Neural-network predictions for known or invented materials (not calculations)

We ran ML-DFT-r2SCAN on SnRuFePt (F-43m) and found that its vibrational Helmholtz energy A_vib at 600 K is -173 meV atom⁻¹.